Crystal, Symmetry, System, Method, Remark, Result
La-Mg compound LaMg5, #191, "interchange of one La atom and one Mg atom, charge: 0", ML-DFT-r2SCAN, -, energy required to interchange two atoms on nearby lattice sites 1.44 eV
non-crystalline Ge–Te (12 at.% Ge and 88 at.% Te), -, -, ML-r²SCAN+D3, a learned potential made the glass, formation energy E_f 0.10 eV atom⁻¹
barium zinc cadmium selenide Ba3Zn3Cd2Se8, #2, K_Cd, ML-r²SCAN with HSE06 band edges, further charges may be stable, acceptor level (−1/0) above E_v 0.47 eV
Ag-Hf-Bi compound AgHf3Bi4, #69, -, ML-DFT-r2SCAN, -, bulk modulus B_0 78 GPa
nickel monoaluminide (110) in contact with TiAl-terminated Ti3AlC(111), -, -, ML-r²SCAN+rVV10, this method failed a lab check, work of interfacial separation per unit area 4.02 J m⁻²
francium tin telluride Fr2SnTe6, #2, (001) face, ML-r²SCAN+rVV10, -, E_surf 0.18 J m⁻²
copper zirconium titanium oxide CuZrTiO5, #19, "(103) face, from the bulk band edges", ML-DFT-HSE06, -, ionization potential 7.74 eV
P21/m MoTe2(001) on R-3c NdAlO3(0001), -, -, ML-r²SCAN+rVV10 with HSE06 band edges, this method failed a lab check; 4f levels left out, n-type Schottky barrier 2.78 eV
cesium gallium iodide Cs2GaI, #225, (110) face, ML-DFT-r2SCAN, -, ionization potential 2.61 eV
InSnSbO6, #163, "V_O, in the growth that favours it most", ML-r²SCAN with HSE06 band edges, further charges may be stable, formation energy (E_F = E_g/2) 0.12 eV
rhodium platinum oxide Rh3Pt2O2, #129, -, ML-r²SCAN+rVV10, -, estimated E_gap 0.00 eV
molybdenum tin sulfide MoSnS2, #166, -, ML-DFT-HSE06, -, estimated E_gap 0.00 eV
NiSiO3, #63, at 300 K, ML-DFT-r2SCAN, -, isotopically pure lattice thermal conductivity 17.5 W/m-K
K5Cl3O4, #155, "(11-20) face, from the bulk band edges", ML-r²SCAN+rVV10, -, ionization potential 3.71 eV
niobium(110) in contact with TiAl-terminated Ti3AlC(001), -, -, ML-r²SCAN+rVV10, this method failed a lab check, work of interfacial separation per unit area 3.39 J m⁻²
K8Li4La3SmF24, #139, (001) face, ML-DFT-r2SCAN, 4f levels left out, ionization potential 6.74 eV